These calculated values have been blurred a little, so none is exact

crystal  case  functional  remark  pair binding energy at total charge +2 [eV]
monoclinic HfO2  substitutional Zr on the Hf sublattice beside Sr on the Hf site  approximate HSE06  the host may rearrange around Sr_Hf–Zr_Hf(+2); the host may rearrange around Sr_Hf(+2)  -0.14